A fitted model's guesses for possibly hypothetical materials (not first-principles results):

orthorhombic KAlO2, magnesium replacing aluminum | ML-r²SCAN, against HSE06's band edges | deepest defect level measured from the nearest band edge 2.03 eV
AgCdBeAlS4 (I-4), palladium replacing silver | ML-r²SCAN+rVV10, against HSE06's band edges | deepest defect level measured from the nearest band edge 1.22 eV
Ga7AlSb8 (F-43m), strontium replacing aluminum | ML-r²SCAN, against HSE06's band edges | deepest defect level measured from the nearest band edge 0.169 eV
Lu2O2(O2) (C2/m), magnesium in an interstitial position | ML-r²SCAN, against HSE06's band edges | deepest defect level measured from the nearest band edge 2.38 eV
Ac4O4TeSe (P4/mmm), nitrogen replacing selenium | ML-r²SCAN, against HSE06's band edges | deepest defect level measured from the nearest band edge 1.01 eV
Ag3Cu3P2S8 (P1), cobalt in an interstitial position | ML-r²SCAN, against HSE06's band edges | deepest defect level measured from the nearest band edge 0.95 eV
ZnGeSi30 (P1), hydrogen in an interstitial position | ML-r²SCAN, against HSE06's band edges | deepest defect level measured from the nearest band edge 0.319 eV
Al5As3SeS2 (Pmc21), tin replacing arsenic | ML-r²SCAN+rVV10, against HSE06's band edges | deepest defect level measured from the nearest band edge 1.02 eV